Fe4SnPS3O5 [C2/m], (001) surface
functional: ML-r²SCAN
E_vac − E_F: 5.1 eV

PdAgTl [P63/mmc], (10-11) face
functional: ML-r2SCAN+rVV10
E_vac − E_F: 4.3 eV

Fe2Ge [Pnma], (100) face
functional: ML-r²SCAN
E_vac − E_F: 4.4 eV

Pd2MnY [Fm-3m], (111) face
functional: ML-r²SCAN
E_vac − E_F: 3.5 eV